CoMoVTi (space group No. 216) was studied in ML-r2SCAN, where its average interband ε₂ between 800 and 2500 nm equals 61.

Within ML-r2SCAN, Si₃AgPd₅Au (space group No. 162) is found to have an average interband ε₂ between 800 and 2500 nm of 31.

Zn₄Ir₆Ca (space group No. 187) was studied in ML-r2SCAN, where its average interband ε₂ between 800 and 2500 nm equals 52.

Within ML-r2SCAN, Au₆Ag₂CuZn₂ (space group No. 12) is found to have an average interband ε₂ between 800 and 2500 nm of 35.